Estimates, from a fitted model

Columns: ML-estimated E_g [eV]; ML-estimated bulk modulus [GPa]; ML-estimated highest optical phonon frequency [cm^-1]; ML-estimated hardness [GPa]
MgSnP₂ 1.92, 63, 370, 4.84
GaAgSnSe₄ 1.57, 32.4, 250, 2.37
La₃B(SO)₃ 2.66, 89, 970, 5.0
FeBr₀.₇₅Cl₀.₂₅O 2.23, 32.3, 660, 3.22
BaGe₀.₄Sn₀.₆F₆ 7.34, 41.7, 640, 1.97
MnBr₁.₈₄Cl₀.₁₆ 4.86, 20.6, 230, 0.77
Mg₂SiSe₄ 3.02, 51, 450, 2.79
PbS2 1.08, 56, 470, 1.59